Machine-learning estimates (not first-principles results):

| Compound | Space group | Case | Functional | Remark | Result |
|---|---|---|---|---|---|
| amorphous HfO₂/crystalline W₃ZrN₄ interface | - | - | ML-r²SCAN | a learned potential made the glass | rigid work of separation 1.50 J/m² |
| Y5VIn9S22 | P213 | - | ML-r²SCAN+rVV10 | - | compression modulus 63 GPa |
| BaTi₀.₅Sn₀.₅O₃/Ba₀.₅Sr₀.₅Zr₀.₇₅Sn₀.₂₅O₃ grown on PbHfO₃(001) | - | - | an ML model of a dielectric-dependent hybrid + SOC | this method failed a lab check | conduction band offset (second layer relative to the first layer) 1.14 eV |
| Cu₂O₉Si₄ | P2₁/c | - | ML-r²SCAN+U | - | effective hole mass 18.1 m0 |
| amorphous ZrO₂/crystalline Mo interface | - | - | ML-r²SCAN | a learned potential made the glass; this method failed a lab check | gate electrode EWF 3.96 eV |
| Br₂H₈O₈V₃ | P4bm | - | ML-r²SCAN+U+rVV10 | - | effective hole mass 16.3 m0 |
| glassy ZnBSiWON (24.9 at.% Zn, 6.5 at.% B, 6.5 at.% Si, 5.7 at.% W, 39.4 at.% O and 16.9 at.% N) | - | - | ML-r²SCAN+rVV10 | a learned potential made the glass | formation energy per atom (E_form) -1.66 eV per atom |
| amorphous Mn71Zr14P15 | - | - | ML-r²SCAN | a learned potential made the glass | density 5.98 g/cm3 |
| Mg4SiS6 | Cc | - | ML-HSE | - | formation energy from the elements -1.29 eV per atom |
| amorphous Mg29Zn29W22Ga20 oxide | - | - | ML-r²SCAN+rVV10 | a learned potential made the glass | formation energy per atom (E_form) -2.21 eV per atom |
| AlCe₃N₂ | P6₃/mmc | - | ML-r²SCAN | - | shear modulus of elasticity 46.4 GPa |
| Zr | P6₃/mmc | dilute Ta impurity | ML-r²SCAN | - | dissolution energy from the elemental solute 0.73 eV |
| Ca₂In₃Pt₇Se₁₄ | P4̄2m | - | ML-r²SCAN+rVV10 | - | αV/3 at 300 K 6.4 ppm/°C |
| ZrCo2 on 3C-SiC(001) | - | - | ML-r²SCAN | - | specific interfacial energy 1.72 J/m² |
| amorphous Al0.9Si0.1N1.03 on 4H-SiC | - | - | ML-r²SCAN with hybrid band edges | a learned potential made the glass; this method failed a lab check | conduction band offset (insulator relative to the semiconductor) 0.45 eV |
| ErYO2(SeO4) | P-1 | (001) surface | ML-r²SCAN | - | E_surf 0.75 J/m² |
| glassy tantalum titanium barium oxide (Ti/(Ta+Ti+Ba) = 0.29, Ba/(Ta+Ti+Ba) = 0.08) | - | - | ML-r²SCAN | a learned potential made the glass | total dielectric constant (electronic + ionic) 21.2 |
| TaN(101̄0) [P6̄2m] on Mg(0001) | - | - | ML-r²SCAN+rVV10 | this method failed a lab check | work of separation 2.75 J/m² |
| HfMnO₆Y₂ | P2₁/c | - | ML-r²SCAN+U | - | electron effective mass 2.28 m0 |
| Mg₃Se₄Sr | Pmn2₁ | (010) surface plane | ML-r²SCAN+rVV10 | - | ionisation energy 5.88 eV |
| O₄Rb₃Sb | P2 | - | ML-r²SCAN | - | effective hole mass 12.1 m0 |
| largely disordered BaLa on amorphous HfO2 | - | - | ML-r²SCAN | a learned potential made the glass; this method failed a lab check | gate electrode EWF 3.26 eV |
| thallium in iridium at 400 K | - | - | ML-r²SCAN | - | grain-boundary segregation free energy ΔG_seg -1.18 eV |
| Ga₄Gd₂O₂₁Sn₆ | Cccm | - | ML-r²SCAN | - | ε_elec from r2SCAN 3.99 |
| PbSn₀.₂₅Hf₀.₇₅O₃/Sr₀.₅Pb₀.₅Zr₀.₂₅Ti₀.₇₅O₃ grown on Ca₀.₅Pb₀.₅HfO₃(001) | - | - | an ML model of a dielectric-dependent hybrid + SOC | this method failed a lab check | conduction band offset (second layer relative to the first layer) -0.54 eV |
| Zn4PS2Br | I-4 | (101) surface | ML-r²SCAN | - | ionisation energy 6.03 eV |
| glassy lanthanum zirconium oxide (Zr/(La+Zr) = 0.47) | - | - | ML-r²SCAN+rVV10 | a learned potential made the glass | formation energy per atom (E_form) -3.72 eV per atom |
| HfP₂Ti | P6̄m2 | - | ML-HSE | - | predicted energy band gap 0.00 eV |
| AlAu₂Mg | Fm3̄m | (110) surface plane | ML-r²SCAN | - | E_vac − EF 4.39 eV |
| Ni₆VZn | P4/mmm | - | ML-r²SCAN | - | formation energy from the elements -0.19 eV per atom |
| Ca₄Na₂O₁₄S₃ | C2/c | - | ML-r²SCAN | - | electronic contribution to the dielectric constant 2.66 |
| Ge₂Sb₂TiW | P4mm | - | ML-r²SCAN | - | Drude plasma energy ħΩ_p 2.35 eV |